Estimates, from a fitted model

ML-estimated lattice parameter c [ångströms]:
Cr$_{0.3}$Ni$_{0.7}$Ag$_{1.82}$Sb$_2$ (P4/nmm, No. 129): 12.12
YbAl$_{2.6}$Cu$_{9.4}$ (I4/mmm, No. 139): 9.67
CuRe$_2$O$_6$ (P4$_2$/mnm, No. 136): 5.58
MoSi$_{1.97}$Ge$_{0.03}$ (I4/mmm, No. 139): 8.66
Ba$_5$As$_3$F (P6$_3$/mcm, No. 193): 9.72
Li$_2$Nd$_5$Al$_9$ (P4/nmm, No. 129): 9.04
KSrTeF (P4/nmm, No. 129): 12.32
AlSn$_2$Cl$_5$ (I4/mcm, No. 140): 12.21
Al$_2$Si$_4$Pb$_3$O$_{14}$ (P321, No. 150): 6.87
H$_{10}$SeO$_8$ (P-42$_1$c, No. 114): 7.88
Nd2Zn2ZrO7 (P-421m): 7.75
Ba$_3$CoPtO$_6$ (R-3c, No. 167): 11.89
YbP$_4$ (P4/mbm, No. 127): 5.34
EuAg$_6$GaGe$_5$ (P6/mmm, No. 191): 8.52
Ni$_{1.42}$Co$_{0.58}$P (P-62m, No. 189): 3.451
CaNaCO$_3$F (P-6m2, No. 187): 4.459
K$_3$VF$_8$ (I4/mmm, No. 139): 8.30
SiCu$_2$S$_4$ (P-42m, No. 111): 8.02
Eu$_2$Sr$_3$La$_9$P$_7$ (P-6, No. 174): 8.04
BiNa$_6$S (P6$_3$/mmc, No. 194): 10.57
La$_2$Mn$_2$F (P6$_3$/mmc, No. 194): 9.48
Gd$_2$Ga$_4$CoGe$_2$ (I4/mmm, No. 139): 15.33
DyHfGe (P4/nmm, No. 129): 8.23
MgPt(FeO$_3$)$_2$ (R-3, No. 148): 14.92